tetragonal Al₄GaGe (P4/mmm) | ML-r2SCAN meta-GGA | plasma frequency ωp 7.9 eV
orthorhombic ZrFe₆Ga₆ (Immm) | ML-r2SCAN meta-GGA | plasma frequency ωp 3.0 eV
monoclinic Mg₂Au₃Al₂ (C2/m) | ML-r2SCAN meta-GGA | plasma frequency ωp 6.3 eV
monoclinic Ba₃LaO₄ (C2/m) | ML-r2SCAN meta-GGA | plasma frequency ωp 3.4 eV
orthorhombic Sc₁₁Ga₁₃ (Cmmm) | ML-r2SCAN meta-GGA | plasma frequency ωp 2.6 eV
cubic Sn₄Dy₇Ge₆ (Im3̄m) | an ML model of the bands' velocities (r2SCAN, with PBEsol's spin-orbit correction) | plasma energy ħω_p (r2SCAN) 2.7 eV
monoclinic Sr₃LaTi₄N₈ (P2₁/m) | ML-r2SCAN meta-GGA | plasma frequency ωp 1.8 eV
monoclinic Hf₄SiP₇ (Pm) | ML-r2SCAN meta-GGA | plasma frequency ωp 2.8 eV
V2MnTi2CuGa2 (P-4m2) | ML-r2SCAN meta-GGA | plasma frequency ωp 2.4 eV
tetragonal LaHfCo (P4/nmm) | ML-r2SCAN meta-GGA | plasma frequency ωp 4.5 eV
orthorhombic YNiAs₂ (Cmcm) | ML-r2SCAN meta-GGA | plasma frequency ωp 4.5 eV
Na7Tm7SbTe5Se14 (R-3m) | ML-r2SCAN meta-GGA | plasma frequency ωp 1.4 eV
tetragonal Ti₅Pt (P4/mmm) | ML-r2SCAN meta-GGA | plasma frequency ωp 3.4 eV
triclinic Y₃BiTeRuPt₃ (P1) | ML-r2SCAN+rVV10 | plasma frequency ωp 1.7 eV
tetragonal Al₃Zn₄SiPd₅ (P4/m) | ML-r2SCAN meta-GGA | plasma frequency ωp 5.5 eV
monoclinic BiSc₃Si (Cm) | ML-r2SCAN meta-GGA | plasma frequency ωp 1.5 eV